Predictions of a model fitted to DFT for real and hypothetical materials.

## Ir(111) on V-ended V3Si(111) (A15 structure)
ML-r2SCAN+rVV10 results
remark: this method failed a lab check
interfacial cleavage energy: 5.25 J/m²

## Y(0001) on a TiO₂(001) (anatase structure) substrate
ML-r2SCAN+rVV10 results
remark: this method failed a lab check
interfacial cleavage energy: 3.07 J/m²

## Ga(010) on a N-terminated Ta₂N(0001) (ε-Fe2N type) substrate
ML-r2SCAN+rVV10 results
remark: this method failed a lab check
interfacial cleavage energy: 1.51 J/m²

## AgMg(110) on a Sc₂O₃(110) (bixbyite type) substrate
ML-r2SCAN+rVV10 results
remark: this method failed a lab check
interfacial cleavage energy: 1.03 J/m²

## Ni(001) on Ta2O5(110) (B-type pentoxide structure)
ML-r2SCAN+rVV10 results
remark: this method failed a lab check
interfacial cleavage energy: 1.54 J/m²

## RuAl(110) on a PtSi(111) (MnP type) substrate
ML-r2SCAN+rVV10 results
remark: this method failed a lab check
interfacial cleavage energy: 3.41 J/m²

## Pt(111) on an YF₃(001) (β-YF3 type) substrate
ML-r2SCAN+rVV10 results
remark: this method failed a lab check
interfacial cleavage energy: 0.66 J/m²

## Tl(0001) on a Zr-terminated SrZrO₃(101) (orthorhombic perovskite type) substrate
ML-r2SCAN+rVV10 results
remark: this method failed a lab check
interfacial cleavage energy: 0.62 J/m²

## In(101) on a Ta-terminated Ta₂AlC(0001) (211 MAX type) substrate
ML-r2SCAN+rVV10 results
remark: this method failed a lab check
interfacial cleavage energy: 3.16 J/m²

## Ir(001) on a WC-terminated W₂C(110) (ζ-Fe2N type) substrate
ML-r2SCAN+rVV10 results
remark: this method failed a lab check
interfacial cleavage energy: 5.40 J/m²

## Ce(001) on a Ta₂O₅(100) (B-type pentoxide type) substrate
ML-r2SCAN+rVV10 results
remark: this method failed a lab check
interfacial cleavage energy: 2.14 J/m²

## Fe(110) on a MoSi₂(001) (molybdenum disilicide type) substrate
ML-r2SCAN+rVV10 results
remark: this method failed a lab check
interfacial cleavage energy: 4.28 J/m²

## Li(110) on a NbSi₂(0001) (C40 type) substrate
ML-r2SCAN+rVV10 results
remark: this method failed a lab check
interfacial cleavage energy: 2.01 J/m²

## V(110) on B-ended TaB2(0001) (aluminium diboride structure)
ML-r2SCAN+rVV10 results
remark: this method failed a lab check
interfacial cleavage energy: 5.81 J/m²

## Pb(001) on a B₂O₃(011̄1) (trigonal boria type) substrate
ML-r2SCAN+rVV10 results
remark: this method failed a lab check
interfacial cleavage energy: 0.20 J/m²

## AgMg(110) on a Ni₂B(101) (CuAl2 type) substrate
ML-r2SCAN+rVV10 results
remark: this method failed a lab check
interfacial cleavage energy: 2.97 J/m²